1. orthorhombic VFe₁₇Ge₃Pt₂₁ in Amm2, #38: ML-r²SCAN bare plasma frequency ω_pl 3.7 eV
2. U14AlV12Sb14Pt38 in P4/mmm: ML-r²SCAN bare plasma frequency ω_pl 1.8 eV
3. monoclinic ScZn₁₁Si in C2/m, #12: ML-r²SCAN, from the Fermi surface mean plasma frequency 5.3 eV
4. orthorhombic La₃Nd₆Zn₅Ga₁₁ in Immm, #71: ML-r²SCAN bare plasma frequency ω_pl 2.2 eV
5. trigonal Y₂Fe₃GeC₃ in P3̄m1, #164: ML-r²SCAN bare plasma frequency ω_pl 2.0 eV
6. orthorhombic Sr₆Si₂Bi in Immm, #71: ML-r²SCAN bare plasma frequency ω_pl 1.3 eV
7. cubic Sc₃CSb in Pm3̄m, #221: ML-r²SCAN bare plasma frequency ω_pl 4.0 eV
8. monoclinic Ca₃NiZn in C2/m, #12: ML-r²SCAN bare plasma frequency ω_pl 3.0 eV
9. orthorhombic Sr₆MgCdSi₄Pt₅ in Pmmm, #47: ML-r²SCAN bare plasma frequency ω_pl 3.4 eV
10. tetragonal La₆MgCu in I4/mmm, #139: ML-r²SCAN bare plasma frequency ω_pl 2.6 eV
11. monoclinic CuAu₃Al in C2/m, #12: ML-r²SCAN bare plasma frequency ω_pl 6.8 eV
12. tetragonal Zr₃ScAu₂Al₃ in I4mm, #107: ML-r²SCAN bare plasma frequency ω_pl 3.3 eV
13. tetragonal MgNiPt₂B in P4/mmm, #123: ML-r²SCAN bare plasma frequency ω_pl 4.2 eV
14. monoclinic Hf₂ZrGaPd₈Pt₁₁ in C2/m, #12: ML-r²SCAN bare plasma frequency ω_pl 3.3 eV
15. tetragonal Ca₂Ni₃SnGe₁₂Rh₄ in P4mm, #99: ML-r²SCAN bare plasma frequency ω_pl 3.4 eV
16. orthorhombic La₂Rh₅Ga₅ in Pmmm, #47: ML-r²SCAN bare plasma frequency ω_pl 4.1 eV
17. Sc5Mg4Hf in P4/mmm: ML-r²SCAN bare plasma frequency ω_pl 2.9 eV
18. tetragonal Zr₃Co₂Pd₂In₂Sb in I4̄m2, #119: ML-r²SCAN bare plasma frequency ω_pl 1.8 eV
19. cubic ScMn₆Cu in Fm3̄m, #225: ML-r²SCAN bare plasma frequency ω_pl 2.6 eV
20. tetragonal Ca₄MgAg₅ in P4/mmm, #123: ML-r²SCAN unscreened plasma frequency ω_p from the r²SCAN functional 5.8 eV
21. monoclinic CaMg₁₀MnAl₁₃ in Pm, #6: ML-r²SCAN bare plasma frequency ω_pl 4.0 eV
22. tetragonal CaZrAs₂ in I4₁/amd, #141: ML-r²SCAN bare plasma frequency ω_pl 2.0 eV
23. orthorhombic FeSc₄Pt in Cmmm, #65: ML-r²SCAN bare plasma frequency ω_pl 2.7 eV
24. TiNi4H in Cmmm: ML-r²SCAN bare plasma frequency ω_pl 3.6 eV
25. tetragonal La₉Al₄Zn₅ in I4/mmm, #139: ML-r²SCAN bare plasma frequency ω_pl 2.2 eV
26. tetragonal MnFe₂SnC in P4/mmm, #123: ML-r²SCAN bare plasma frequency ω_pl 2.7 eV
27. triclinic Ba₄Sr₂CaGa₇Ni₂ in P1̄, #2: ML-r²SCAN bare plasma frequency ω_pl 1.9 eV
28. trigonal Sc₂NH₂ in P3̄m1, #164: ML-r²SCAN bare plasma frequency ω_pl 4.1 eV
29. tetragonal Ba₂SrAs₅P₁₀Os₃ in P4mm, #99: ML-r²SCAN bare plasma frequency ω_pl 2.4 eV
30. cubic La₁₂MgCo₆ in Im3̄, #204: ML-r²SCAN bare plasma frequency ω_pl 1.9 eV
31. hexagonal WRh₅ in P6̄2m, #189: ML-r²SCAN, from the Fermi surface mean plasma frequency 4.9 eV
32. orthorhombic ZnCuSn in Pnma, #62: ML-r²SCAN bare plasma frequency ω_pl 6.8 eV